At the ML-r2SCAN level, CsLaW2O8 [C2/c] (T = 300 K) shows a thermal diffusivity of the lattice of 1.08 mm²/s.

At the ML-r2SCAN level, CuP2O6 [C2/c] (T = 300 K) shows a thermal diffusivity of the lattice of 0.82 mm²/s.

According to ML-r2SCAN, BaSiV2O8 [P-3] (T = 300 K) has a thermal diffusivity of the lattice of 1.34 mm²/s.

At the ML-r2SCAN+U level, NaCeO2 [P21/c] (T = 300 K) shows a thermal diffusivity of the lattice of 1.32 mm²/s.

At the ML-r2SCAN+rVV10 level, Rb2WO2S2 [C2/c] (T = 300 K) shows a thermal diffusivity of the lattice of 0.62 mm²/s.

At the ML-r2SCAN+rVV10 level, AlInGa4Sb6 [I-4m2] (at 300 K) shows a thermal diffusivity of the lattice of 13.9 mm²/s.

According to ML-r2SCAN+rVV10, CuPO4 [C2/m] (T = 300 K) has a thermal diffusivity of the lattice of 7.4 mm²/s.

According to ML-r2SCAN+rVV10, SrCa4S5 [I4/mmm] (T = 300 K) has a thermal diffusivity of the lattice of 7.4 mm²/s.

According to ML-r2SCAN+U, Ca6Gd4Al2O15 [Cm] (at 300 K) has a thermal diffusivity of the lattice of 0.77 mm²/s.

At the ML-r2SCAN+U level, Ba2Fe(ScO3)2 [P-1] (T = 300 K) shows a thermal diffusivity of the lattice of 1.34 mm²/s.

According to ML-r2SCAN+rVV10, K2S [Fm-3m] (at 300 K) has a thermal diffusivity of the lattice of 3.61 mm²/s.

At the ML-r2SCAN level, ScGe2TaO8 [I-4m2] (at 300 K) shows a thermal diffusivity of the lattice of 4.0 mm²/s.